# Values estimated by a neural network for known or invented materials

ScTiN (Pnma, no. 62), (201) surface plane
functional: ML-r2SCAN
work function: 3.37 eV

WOs (Pmma, no. 51), (102) surface plane
functional: ML-r2SCAN
work function: 4.80 eV

W3SiN5 (C2/m), (11-2) surface
functional: ML-r2SCAN
work function: 4.53 eV

Hf<sub>5</sub>RhSb<sub>2</sub> (I4/mcm, no. 140), (001) surface plane
functional: ML-r2SCAN
work function: 3.69 eV